Estimates for ideal, clean interfaces

According to ML-predicted r²SCAN+rVV10, a film of ScPt3(110) (Pm-3m) on Cu6Sn5(001) (C2/c) has a work of interfacial separation of 3.39 J m⁻².
At the ML-predicted r²SCAN+rVV10 level, P63mc CdSe(11-20) on P-3m1 Tm2O2S(01-11) shows a work of interfacial separation of 0.44 J m⁻².
At the ML-predicted r²SCAN+rVV10 level, a film of CaMg2N2(0001) (P-3m1) on SiC(110) (F-43m) shows a work of interfacial separation of 2.25 J m⁻².
At the ML-predicted r²SCAN+rVV10 level, a film of Nb(100) (Im-3m) on NbRh3(100) (Pm-3m) shows a work of interfacial separation of 4.78 J m⁻².
According to ML-predicted r²SCAN+rVV10, a film of Nb3Ge(110) (Pm-3n) on TiO2(101) (I4_1/amd) (remark: this method failed a lab check: work of separation) has a work of interfacial separation of 2.41 J m⁻².
According to ML-predicted r²SCAN+rVV10, a film of Sn(110) (I4_1/amd) on B6As(10-11) (R-3m) (remark: this method failed a lab check: work of separation) has a work of interfacial separation of 2.16 J m⁻².
At the ML-predicted r²SCAN+rVV10 level, a film of Cu(100) (Fm-3m) on TiTc(111) (Pm-3m) shows a work of interfacial separation of 3.36 J m⁻².
According to ML-predicted r²SCAN+rVV10, a film of Zr2Ni(211) (I4/mcm) on Ba2NF(10-14) (R-3m) (remark: this method failed a lab check: work of separation) has a work of interfacial separation of 1.62 J m⁻².